Estimated by a model fitted to DFT

Q: What does ML-predicted r2SCAN+rVV10 give for R-3 CrGeTe3(0001) covered by Pm-3n Mo3Ga(111) (remark: this method failed a lab check: work of separation)?
A: The interfacial work of separation is 2.18 J/m2.